Output of a DFT surrogate (not simulated directly)

Calculations on amorphous Zn57N43 oxynitride with 80% N with ML-r2SCAN+rVV10 (remark: a learned potential made the glass) yield a ρ of 4.4 g/cc.

Calculations on O on S's site in Sr2P2S6 [P21/c] with ML-HSE06 (remark: further charges may be stable) yield a (0/−) level relative to the valence band maximum of 3.8 eV.